Surrogate-model predictions for known or invented materials (not simulated directly):

At the ML-r2SCAN level, monoclinic In5Ga2Te4 (space group P2/m) shows a lowest Drude plasma frequency of 2.60 eV.

According to ML-r2SCAN+rVV10 shifted to the HSE06 gap, orthorhombic C4H4CdS10 (space group Pbcn) has a refractive index n (λ = 589 nm) of 2.27.

At the ML-r2SCAN level, Ca2Mn2As2O (space group C2/m) shows a lateral contraction ratio ν of 0.242.

According to ML-r2SCAN+rVV10, BaAg2TiSe3O (space group P1) has an n-type DOS effective mass of 2.13 m₀.

At the ML-HSE06 level, triclinic MgCoF6 (space group P-1) shows a below-gap reflectance of 0.0574.

At the ML-r2SCAN level, rhombohedral Ag3TeO3F3 (space group R3) shows an ab-plane effective electron mass of 0.41 m₀.

At the ML-r2SCAN level, cubic Sc7VN8 (space group Fm-3m) shows a F_vib including zero-point energy at 50 K of 70.6 meV/atom.

At the ML-HSE06 + SOC level, indium phosphide/ZnMgSe (Zn content 62.5%) (substrate: InP(001)) shows an estimated energy gap of InP of 1.40 eV.

At the ML-r2SCAN level, BiYTe3 (space group R3c) shows an energy distance from the lowest conduction band to the next of 0.05 eV.

According to ML-r2SCAN, monoclinic ErGa3(BSe3)4 (space group Pm) has a F_vib including zero-point energy at 100 K of 39.1 meV/atom.

According to ML-r2SCAN+rVV10, LiCa2Bi2Au (space group Pnma) has a splitting of the top two valence bands of 0.008 eV.

At the ML-r2SCAN+rVV10 level, the interface between tin (100) and niobium nitride (001) (remark: this method failed a lab check) shows an interfacial work of adhesion (bounded above by 2γ of the metal) of 1.13 J/m^2.

According to ML-r2SCAN with HSE06 band edges, oxygen on the phosphorus site (O_P) in triclinic manganese tetraphosphide (space group P-1) (growth conditions most conducive to defect formation) (remark: further charges may be stable) has a defect formation energy at the valence band maximum (q = -1) of 3.90 eV.

According to ML-r2SCAN+U, trigonal Sr3Pt2RuO9 (space group P-3m1) has an interband imaginary permittivity ε″ at 0.75 eV of 5.6.

At the ML-r2SCAN level, tetragonal Sr2Pt4In3Ga (space group P-4m2) shows an unscreened intraband plasma energy of 4.56 eV.

According to ML-r2SCAN shifted to the HSE06 gap, BaCO3 (space group Pmmn) has a n(0) of 1.72.